## AlAs0.5P0.5/Al0.875Ga0.125As0.5625P0.4375 on GaAs(110)
ML-HSE06 + SOC results
remark: this method failed a lab check
CBO (Al0.875Ga0.125As0.5625P0.4375 relative to AlAs0.5P0.5): 0.09 eV

## CdTe0.8125Se0.1875/In0.5625Al0.4375As0.5625Sb0.4375 on CdTe(001)
ML-HSE06 + SOC results
remark: this method failed a lab check
CBO (In0.5625Al0.4375As0.5625Sb0.4375 relative to CdSe0.1875Te0.8125): -0.21 eV

## InP/Si0.40625Ge0.5Sn0.09375 on GaAs(110)
ML-HSE06 + SOC results
remark: this method failed a lab check
CBO (Si0.40625Ge0.5Sn0.09375 relative to InP): -0.01 eV

## Si0.21875Ge0.78125/In0.1875Al0.3125Ga0.5As on Si0.40625Ge0.59375(001)
ML-HSE06 + SOC results
remark: this method failed a lab check
CBO (In0.1875Al0.3125Ga0.5As relative to Si0.21875Ge0.78125): 0.06 eV

## Ga0.5625In0.4375Sb/InAs on InAs0.3125P0.6875(001)
ML-HSE06 + SOC results
remark: this method failed a lab check
CBO (InAs relative to In0.4375Ga0.5625Sb): -0.85 eV

## Al0.8125In0.1875Sb/CdS0.75Se0.125Te0.125 on GaAs(001)
ML-HSE06 + SOC results
remark: this method failed a lab check
CBO (CdS0.75Se0.125Te0.125 relative to In0.1875Al0.8125Sb): -0.54 eV

## Ga0.4375Al0.5625Sb/InSb on In0.3125Ga0.6875Sb(001)
ML-HSE06 + SOC results
remark: this method failed a lab check
CBO (InSb relative to Al0.5625Ga0.4375Sb): -0.54 eV

## Ga0.1875Al0.8125As/In0.125Al0.625Ga0.25As0.125P0.875 on GaAs(001)
ML-HSE06 + SOC results
remark: this method failed a lab check
CBO (In0.125Al0.625Ga0.25As0.125P0.875 relative to Al0.8125Ga0.1875As): -0.26 eV

## In0.5Ga0.5As/In0.5Al0.5As on GaSb(001)
ML-HSE06 + SOC results
remark: this method failed a lab check
CBO (In0.5Al0.5As relative to In0.5Ga0.5As): 0.53 eV

## Si/Si0.875Ge0.09375Sn0.03125 on In0.75Ga0.25P(110)
ML-HSE06 + SOC results
remark: this method failed a lab check
CBO (Si0.875Ge0.09375Sn0.03125 relative to Si): 0.09 eV

## In0.5Al0.1875Ga0.3125As/Zn0.6875Mg0.3125S0.5Te0.5 on InP(001)
ML-HSE06 + SOC results
remark: this method failed a lab check
CBO (Zn0.6875Mg0.3125S0.5Te0.5 relative to In0.5Al0.1875Ga0.3125As): 0.82 eV

## In0.375Ga0.625As0.6875Sb0.3125/Ga0.1875Al0.8125Sb on GaSb(001)
ML-HSE06 + SOC results
remark: this method failed a lab check
CBO (Al0.8125Ga0.1875Sb relative to In0.375Ga0.625As0.6875Sb0.3125): 1.15 eV

## In0.3125Ga0.6875As0.25P0.75/Al0.625In0.375P on In0.25Ga0.75As(001)
ML-HSE06 + SOC results
remark: this method failed a lab check
CBO (In0.375Al0.625P relative to In0.3125Ga0.6875As0.25P0.75): 0.01 eV

## Al0.9375Ga0.0625P/AlAs0.375P0.625 on GaAs(110)
ML-HSE06 + SOC results
remark: this method failed a lab check
CBO (AlAs0.375P0.625 relative to Al0.9375Ga0.0625P): 0.09 eV

## In0.375Ga0.625As/In0.5Al0.25Ga0.25As on InP(001)
ML-HSE06 + SOC results
remark: this method failed a lab check
CBO (In0.5Al0.25Ga0.25As relative to In0.375Ga0.625As): 0.24 eV

## Ga0.125In0.875As/Cd0.6875Hg0.3125Se on In0.375Al0.625As(001)
ML-HSE06 + SOC results
remark: this method failed a lab check
CBO (Hg0.3125Cd0.6875Se relative to In0.875Ga0.125As): -0.22 eV